ML estimates for real and hypothetical materials (not simulated directly).

With ML-r²SCAN+U shifted to the HSE06 gap, we obtain for VCr₄Fe₃O₁₆ (No. 62) an index of refraction at 589 nm of 2.68.
With ML-r²SCAN+rVV10 shifted to the HSE06 gap, we obtain for Na₃Ag₃Sb₂ (No. 166) an index of refraction at 589 nm of 4.38.
Calculations on Na2AsS3 (C2/m) with ML-r²SCAN shifted to the HSE06 gap yield an index of refraction at 589 nm of 2.23.
With ML-r²SCAN shifted to the HSE06 gap, we obtain for VCrO₄ (No. 14) an index of refraction at 589 nm of 3.14.
Calculations on Nb₃Ni₂Ge₂P₃O₂₂ (No. 2) with ML-r²SCAN+U shifted to the HSE06 gap yield an index of refraction at 589 nm of 2.00.
With ML-r²SCAN+rVV10 shifted to the HSE06 gap, we obtain for La2Te3 (C2/m) an index of refraction at 589 nm of 3.37.
Calculations on C₁₆H₁₉OP (No. 7) with ML-r²SCAN+rVV10 shifted to the HSE06 gap yield an index of refraction at 589 nm of 1.77.
With ML-r²SCAN shifted to the HSE06 gap, we obtain for TaSbO₅ (No. 1) an index of refraction at 589 nm of 2.08.